Machine-learning estimates, not calculations

surrogate r2SCAN+rVV10 gives ScAlN$_2$(100) [wurtzite (11-20)] with a CuSbS$_2$(001) overlayer a work of separation of 1.02 J/m².

surrogate r2SCAN+rVV10 gives BaO$_2$(001) with a VRh$_3$(100) overlayer (remark: this method failed a lab check: work of separation) a work of separation of 4.27 J/m².

surrogate r2SCAN+rVV10 gives V$_3$B$_2$(110) with a LaMg(100) overlayer a work of separation of 3.09 J/m².

surrogate r2SCAN+rVV10 gives I-4 Zr3Te(110) on P-62m TaN(10-10) a work of separation of 4.95 J/m².

surrogate r2SCAN+rVV10 predicts that CuAl(10$\bar{1}$) with a NbAu$_2$(11$\bar{2}$0) overlayer has a work of separation of 3.14 J/m².

surrogate r2SCAN+rVV10 gives cubic C(100) with an YbIn(110) overlayer (remark: this method failed a lab check: work of separation) a work of separation of 2.65 J/m².

surrogate r2SCAN+rVV10 predicts that InVO$_4$(011) with a Sr$_3$Ti$_2$O$_7$(001) overlayer has a work of separation of 0.85 J/m².

surrogate r2SCAN+rVV10 predicts that SrCO$_3$(101) with a TeO$_3$(01$\bar{1}$2) overlayer has a work of separation of 1.23 J/m².

surrogate r2SCAN+rVV10 gives P3121 BaZnO2(01-12) on Pm-3m TlBr(110) a work of separation of 0.84 J/m².

surrogate r2SCAN+rVV10 gives Sn(101) with a K(110) overlayer a work of separation of 0.92 J/m².

surrogate r2SCAN+rVV10 predicts that Amm2 KNbO3(100) on Pm-3m SrTiO3(100) has a work of separation of 1.11 J/m².

surrogate r2SCAN+rVV10 gives P21/c LaTaO4(100) on Pnma NdRhO3(100) a work of separation of 1.56 J/m².

surrogate r2SCAN+rVV10 gives Fm-3m SrS(100) on I4/mcm TlInTe2(110) a work of separation of 0.43 J/m².

surrogate r2SCAN+rVV10 predicts that Hf$_2$Ge(101) with a WC(10$\bar{1}$0) overlayer has a work of separation of 3.83 J/m².

surrogate r2SCAN+rVV10 predicts that Rh(100) with a Ga(001) overlayer has a work of separation of 4.36 J/m².

surrogate r2SCAN+rVV10 predicts that CdF$_2$(111) with a Co$_2$FeGa(111) overlayer (remark: this method failed a lab check: work of separation) has a work of separation of 1.41 J/m².